Q: What does ML-DD-RSH-CAM give for Cr at the Cu position (CrCu) in BeCu2SiTe4 (No. 121) (remark: further charges may be stable)?
A: The (0/1+) thermodynamic transition level above the valence band edge is 0.4 eV.

Task: estimate the ML-HSE06 result for N at the S position (NS) in Ga2MnS6Sn (No. 147) (remark: further charges may be stable).
Answer: (0/1+) thermodynamic transition level above the valence band edge 0.3 eV

Task: estimate the ML-r2SCAN+rVV10 with HSE06 band edges result for I at the Te position (ITe) in BaCa5Te6 (No. 12) (remark: further charges may be stable).
Answer: (0/1+) thermodynamic transition level above the valence band edge 2.2 eV

Task: estimate the ML-DD-RSH-CAM result for P vacancy in CsAlSi3P4 (P21/m) (remark: further charges may be stable).
Answer: (0/1+) thermodynamic transition level above the valence band edge 1.1 eV

Q: What does ML-r2SCAN with HSE06 band edges give for an Al self-interstitial (Al(i)) in Al2S3 (No. 167) (remark: further charges may be stable)?
A: The (0/1+) thermodynamic transition level above the valence band edge is 3.2 eV.

Task: estimate the ML-HSE06 result for Cl at the O position (ClO) in AlO4W (No. 12) (remark: further charges may be stable).
Answer: (0/1+) thermodynamic transition level above the valence band edge 1.7 eV

Q: What does ML-HSE06 give for F on O's site in Li2ZnSnO4 (I-4m2) (remark: further charges may be stable)?
A: The (0/1+) thermodynamic transition level above the valence band edge is 3.5 eV.

Q: What does ML-DD-RSH-CAM give for a gallium-on-thulium substitution in orthorhombic TmAgSe2 (thulium silver selenide) (P212121) (remark: further charges may be stable; 4f levels left out)?
A: The (0/1+) thermodynamic transition level above the valence band edge is 0.0 eV.

Task: estimate the ML-HSE06 result for Se on Ba's site in KBa4GeSe4 (P-42m) (remark: further charges may be stable).
Answer: (0/1+) thermodynamic transition level above the valence band edge 0.3 eV

Q: What does ML-HSE06 give for a Se self-interstitial (Se(i)) in Hg2P2Se6 (No. 15) (remark: further charges may be stable)?
A: The (0/1+) thermodynamic transition level above the valence band edge is 0.5 eV.

Task: estimate the ML-DD-RSH-CAM result for Mo on V's site in SrVO2(SeO3)F (Pbca) (remark: further charges may be stable).
Answer: (0/1+) thermodynamic transition level above the valence band edge 3.6 eV

Task: estimate the ML-r2SCAN+rVV10 with HSE06 band edges result for In on P's site in InP (P63mc) (remark: further charges may be stable).
Answer: (0/1+) thermodynamic transition level above the valence band edge 0.5 eV

Task: estimate the ML-r2SCAN with HSE06 band edges result for Cu at the Li position (CuLi) in F6GaLiSr (No. 163) (remark: further charges may be stable).
Answer: (0/1+) thermodynamic transition level above the valence band edge 4.7 eV

Task: estimate the ML-r2SCAN with HSE06 band edges result for Be at the Y position (BeY) in FOY (No. 129) (remark: further charges may be stable).
Answer: (0/1+) thermodynamic transition level above the valence band edge 1.2 eV

Task: estimate the ML-r2SCAN with HSE06 band edges result for K at the Ba position (KBa) in BaO2Se2SrZn2 (No. 156) (remark: further charges may be stable).
Answer: (0/1+) thermodynamic transition level above the valence band edge 0.1 eV

Q: What does ML-HSE06 give for a P vacancy defect (VP) in CsMgP3Zn3 (No. 25) (remark: further charges may be stable)?
A: The (0/1+) thermodynamic transition level above the valence band edge is 1.2 eV.

Q: What does ML-DD-RSH-CAM give for Ge vacancy in O2Ge (Fm-3m) (remark: further charges may be stable)?
A: The (0/1+) thermodynamic transition level above the valence band edge is 2.5 eV.

Q: What does ML-DD-RSH-CAM give for Ta on Ti's site in SrTiN2 (P4/nmm) (remark: further charges may be stable)?
A: The (0/1+) thermodynamic transition level above the valence band edge is 2.3 eV.

Q: What does ML-HSE06 give for an interstitial H atom (H(i)) in As2La (No. 14) (remark: further charges may be stable)?
A: The (0/1+) thermodynamic transition level above the valence band edge is 0.3 eV.

Q: What does ML-r2SCAN with HSE06 band edges give for a N vacancy defect (VN) in orthorhombic MgN2Sn (remark: further charges may be stable)?
A: The (0/1+) thermodynamic transition level above the valence band edge is 2.2 eV.

Q: What does ML-r2SCAN with HSE06 band edges give for N on O's site in Bi6ZnO7(PO4)2 (C2) (remark: further charges may be stable)?
A: The (0/1+) thermodynamic transition level above the valence band edge is 0.4 eV.

Task: estimate the ML-DD-RSH-CAM result for interstitial H in CaZn3O4 (Cm) (remark: further charges may be stable).
Answer: (0/1+) thermodynamic transition level above the valence band edge 4.4 eV

Task: estimate the ML-DD-RSH-CAM result for Te on the Mg site (TeMg) in HgMg3Te4 (No. 121) (remark: further charges may be stable).
Answer: (0/1+) thermodynamic transition level above the valence band edge 1.0 eV

Q: What does ML-HSE06 give for Pr at the Mg position (PrMg) in As2MgSi (No. 122) (remark: further charges may be stable; 4f levels left out)?
A: The (0/1+) thermodynamic transition level above the valence band edge is 1.7 eV.

Task: estimate the ML-HSE06 result for Mn at the Ba position (MnBa) in Ba2GaTe5Y (No. 36) (remark: further charges may be stable).
Answer: (0/1+) thermodynamic transition level above the valence band edge 0.0 eV

Q: What does ML-DD-RSH-CAM give for S at the N position (SN) in InLiN4Si2 (No. 7) (remark: further charges may be stable)?
A: The (0/1+) thermodynamic transition level above the valence band edge is 4.6 eV.

Q: What does ML-HSE06 give for Li on Ba's site in Ba2GeO4 (P21/c) (remark: further charges may be stable)?
A: The (0/1+) thermodynamic transition level above the valence band edge is 0.7 eV.

Q: What does ML-HSE06 give for F vacancy in BaCa2(CS3)2F2 (Cmcm) (remark: further charges may be stable)?
A: The (0/1+) thermodynamic transition level above the valence band edge is 2.8 eV.

Q: What does ML-r2SCAN with HSE06 band edges give for Ge at the P position (GeP) in P2Sr (No. 14) (remark: further charges may be stable)?
A: The (0/1+) thermodynamic transition level above the valence band edge is 0.2 eV.

Task: estimate the ML-HSE06 result for Cr at the Cu position (CrCu) in BaCuLaSe3 (No. 63) (remark: further charges may be stable).
Answer: (0/1+) thermodynamic transition level above the valence band edge 0.9 eV

Q: What does ML-r2SCAN with HSE06 band edges give for Ag on the Fe site (AgFe) in AgFeO2 (No. 166) (remark: further charges may be stable)?
A: The (0/1+) thermodynamic transition level above the valence band edge is 0.6 eV.

Task: estimate the ML-r2SCAN with HSE06 band edges result for La at the In position (LaIn) in AlIn3K4P4 (No. 6) (remark: further charges may be stable).
Answer: (0/1+) thermodynamic transition level above the valence band edge 0.2 eV